Surrogate-model predictions

At the surrogate r2SCAN+rVV10 level, P6/mmm ScB2(11-20) on P-4m2 HgCdTe2(100) [zincblende (110)] (remark: this method failed a lab check: work of separation) shows a work of separation per unit area of 1.45 J/m^2. At the surrogate r2SCAN+rVV10 level, SnF4 (001) [I4/mmm]/ZnIn2Se4 (100) [I-4] shows a work of separation per unit area of 0.22 J/m^2.